Rough figures, taken from calculations and perturbed at random.

The binding energy (positive means attraction) for (Ca$_{\mathrm{Y}}$–V$_{\mathrm{O}}$)$^{-}$ from Ca$_{\mathrm{Y}}^{-}$ + V$_{\mathrm{O}}^{0}$ for the complex formed by an oxygen vacancy and a substitutional calcium impurity at the yttrium site (VO–CaY) in cubic yttrium sesquioxide (Ia$\bar{3}$, no. 206), according to approximate HSE06, is about 0.36 eV.
In the approximate r2SCAN+rVV10 with HSE06 band edges description of the MgBr$_{2}$/HfNBr vdW heterojunction (remark: this method failed a lab check: barrier for holes), the barrier height for holes going from HfNBr to MgBr$_{2}$ is 1.16 eV.
According to approximate r²SCAN, the migration energy barrier along the [1 0 1] direction for cobalt interstitial migration in monoclinic zirconium(IV) oxide (+2 charge state, unpaired electrons: 1) (remark: If the spin changes on the way, to 3 unpaired electrons, the barrier in r2SCAN could be as low as 2.90 eV; If the spin changes on the way, to 3 unpaired electrons, the barrier in HSE06 could be as low as 2.59 eV) equals 2.87 eV.
For wide sample 6 of Si$_{0.5}$Ge$_{0.5}$ contacted by amorphous Ti$_{0.50}$(Si,Ge)0.50 with Ga substituted for Si at site 3 of plane 3 (coordination: 4 Si), the segregation energy relative to the bulk at the approximate r2SCAN (Ansatz, unrelaxed) level of theory is -0.1 eV.
Entry for manganese interstitial migration in zincblende cadmium(II) telluride (+2 charge state, unpaired electrons: 5) (remark: The lowest form's or the saddle's largest moves, in the smaller cell and then in HSE06, add up to over 0.8 Å, so HSE06's value is less sure): approximate r²SCAN migration barrier for 3D percolation = 0.29 eV.
Result for monoclinic NbTe$_{2}$(10$\bar{1}$)/cubic Dy$_{2}$O$_{3}$(110) (remark: this method failed a lab check: a barrier's change between two metals on one substrate; 4f levels left out), approximate r2SCAN+rVV10 with HSE06 band edges level, p-type SBH: 2.53 eV.
In the case of the complex formed by an oxygen vacancy and a substitutional carbon impurity at the oxygen site (VO–CO) in alpha-aluminum(III) oxide (remark: C_O–v_O(+4) may not be converged), the binding energy (positive means attraction) for (C$_{\mathrm{O}}$–V$_{\mathrm{O}}$)$^{4+}$ from C$_{\mathrm{O}}^{2+}$ + V$_{\mathrm{O}}^{2+}$ from approximate HSE06 is -0.65 eV.
